However they are worded, all statements below give machine-learned estimates of the named method's results, not calculations or measurements. Some random noise has been added.

Density functional theory with estimated r2SCAN puts the segregation energy (energy change on moving the dopant from inside the semiconductor to its most stable interface site) for substitutional indium at the SiGe(001) face beneath a layer of Y (hcp) (remark: an idealized interface) at -1.5 eV.
Estimated segregation energy (dopant energy at the best interface site minus that inside the semiconductor) for a substitutional germanium atom sitting between the Ti5Sn3 (relaxed from COD 1541129) film and the Si(111) surface (remark: an idealized interface) (estimated r2SCAN): about 0.00 eV.
With estimated r2SCAN, the interface segregation energy (lowest-energy interface site minus semiconductor bulk site) for the Fe_i defect placed at the Sr5Ge3-on-SiGe(001) interface (remark: an idealized interface) is -1.2 eV.
The predicted bulk-to-interface segregation energy for aluminum on the Si sublattice at the a-Sn0.6Zn0.4O1.6/Si(001) interface (remark: an idealized interface; a learned potential made the glass), using estimated r2SCAN, is -0.7 eV.
Checked the estimated r2SCAN interfacial segregation energy for an interface between ErSb and Si(110) containing zinc substituting for Si (remark: an idealized interface) and got -1.5 eV.
In this work, the dopant segregation energy for the beryllium-on-Si substitution at the buried interface of Ni2Si-covered SiGe(001) (remark: an idealized interface) at the estimated r2SCAN level is about -0.7 eV.
The estimated r2SCAN value of the segregation energy (minimum dopant energy over interface sites minus its energy within the semiconductor) for an interface between a-Al2O3 and Si3Ge(001) containing the B_i defect (remark: an idealized interface; a learned potential made the glass) is -1.8 eV.
We consider the aluminum interstitial at the interface that Si(001) forms with Ir (fcc) (remark: an idealized interface), for which the estimated r2SCAN segregation energy (best interface site versus semiconductor bulk, negative values favour pile-up) is -3.4 eV.
